Task: estimate the ML model of a learned potential result for amorphous Sb85Al10Ti5 oxide.
Answer: mass density (ρ) 4.30 g cm⁻³

Task: estimate the ML model of a learned potential result for non-crystalline SiO2-Y2O3-Sc2O3-MgO (molar ratio 67.5:15.9:11.5:5.1).
Answer: mass density (ρ) 3.33 g cm⁻³

Task: estimate the ML model of a learned potential result for non-crystalline Se55Sb34S9Si2.
Answer: mass density (ρ) 4.90 g cm⁻³

Q: What does an ML model of a learned potential give for amorphous As86Ta14 oxide?
A: The mass density (ρ) is 4.15 g cm⁻³.

Q: What does an ML model of a learned potential give for amorphous Sr57Ga24Ta19 oxide?
A: The mass density (ρ) is 5.11 g cm⁻³.

Task: estimate the ML model of a learned potential result for non-crystalline SiO2-SrO-MgO (molar ratio 48:30:22).
Answer: mass density (ρ) 3.24 g cm⁻³

Task: estimate the ML model of a learned potential result for non-crystalline Mg0.6Sc0.2Ti0.2O0.84N0.31.
Answer: mass density (ρ) 3.50 g cm⁻³

Q: What does an ML model of a learned potential give for non-crystalline Y2O3-SiO2-La2O3 (molar ratio 35.8:54:10.2)?
A: The mass density (ρ) is 4.48 g cm⁻³.

Q: What does an ML model of a learned potential give for non-crystalline Si0.56Y0.33Sc0.11O1.29N0.32?
A: The mass density (ρ) is 3.64 g cm⁻³.

Q: What does an ML model of a learned potential give for non-crystalline Te46Ge34Si20?
A: The mass density (ρ) is 4.76 g cm⁻³.

Task: estimate the ML model of a learned potential result for non-crystalline SiO2-Ta2O5-Y2O3 (molar ratio 75.8:13.7:10.6).
Answer: mass density (ρ) 3.86 g cm⁻³

Task: estimate the ML model of a learned potential result for non-crystalline Se41As21Ge15Ga15Sb8.
Answer: mass density (ρ) 4.80 g cm⁻³